These calculated values have been blurred a little, so none is exact.

The approximate HSE06 hybrid DFT number for the binding energy (positive if they attract) (C_O(-1) + Mg_Ga(-1) → C_O–Mg_Ga(-2)) of C on O's site next to Mg on Ga's site in beta-Ga2O3 (C2/m) is -0.91 eV.
In the case of the Ta_Zr–Va_O complex in m-zirconium(IV) oxide, the binding energy (positive if they attract) (Fermi level at the conduction band's bottom) from approximate HSE06 hybrid DFT is about 0.68 eV.
Modelling the Li_Zn–Va_O complex in wurtzite zinc monoxide (remark: a level of Li_Zn(0) may be missing; Li_Zn probably holds its hole too weakly here) with approximate HSE06 hybrid DFT, one finds that the binding energy (positive if they attract) (Fermi level at the valence band's top) is 0.93 eV.
The approximate HSE06 hybrid DFT functional places the binding energy (positive if they attract) (Fermi level at the valence band's top) for the Si_Ga–H_i complex in cubic gallium monophosphide at about 0.01 eV.
Going by approximate HSE06 hybrid DFT, the binding energy (positive if they attract) (Mg_Ti(0) + Na_Sr(-1) → Mg_Ti–Na_Sr(-1)) for the Mg_Ti–Na_Sr complex in tetragonal strontium titanium trioxide (remark: sensitive to the host's soft mode; the perfect host can distort, which the reference lacks; the host may rearrange around Mg_Ti–Na_Sr(-1); the host may rearrange around Mg_Ti(0)) should be 0.36 eV.
Within approximate HSE06 hybrid DFT, the binding energy (positive if they attract) (P_Si(-1) + v_Si(-4) → P_Si–v_Si(-5)) for P on Si's site next to a vacancy of Si in beta-Si3N4 (P63/m) (remark: P_Si–v_Si(-5) may not be converged; P_Si–v_Si can rearrange into a lower defect; v_Si(-4) may not be converged; v_Si can rearrange into a lower defect) comes to about -0.25 eV.
The predicted binding energy (positive if they attract) (Fermi level at mid-gap) for the Si_Ge–H_i complex in alpha-quartz germanium(IV) oxide, using approximate HSE06 hybrid DFT, is about -0.02 eV.
